ML estimates for real and hypothetical materials (not first-principles results):

indium phosphide/In0.875Al0.125As0.9375P0.0625 heterojunction, pseudomorphic on In0.75Al0.25As(110) | ML-HSE06 with spin–orbit coupling (remark: this method failed a lab check) | valence-band offset (InP minus In0.875Al0.125As0.9375P0.0625): -0.3 eV
InxAl1−xSb (x = 0.8125)/InxGa1−xSb (x = 0.875) heterojunction, pseudomorphic on InAs0.3125Sb0.6875(110) | ML-HSE06 with spin–orbit coupling (remark: this method failed a lab check) | valence-band offset (In0.8125Al0.1875Sb minus In0.875Ga0.125Sb): -0.1 eV
In0.4375Al0.5625As0.4375Sb0.5625/InAs0.9375Sb0.0625 on InAs(001) | ML-HSE06 with spin–orbit coupling (remark: this method failed a lab check) | valence-band offset (In0.4375Al0.5625As0.4375Sb0.5625 minus InAs0.9375Sb0.0625): 0.1 eV
zinc oxide/AlxGa1−xN (x = 0.6875) heterojunction, pseudomorphic on AlN(10−10) | ML-HSE06 with spin–orbit coupling (remark: this method failed a lab check) | valence-band offset (ZnO minus Al0.6875Ga0.3125N): 0.7 eV